# Predictions of a model fitted to DFT for materials that may not exist (not calculations)

Within ML-r2SCAN meta-GGA, Ni2BeSi3 [P-4m2] is found to have a Ranganathan–Ostoja-Starzewski anisotropy index of 0.89.
rhombohedral GaCr<sub>3</sub>HfSe<sub>8</sub> [#160] was studied in ML-r2SCAN meta-GGA, where its dE_g/dP equals -8 meV/GPa.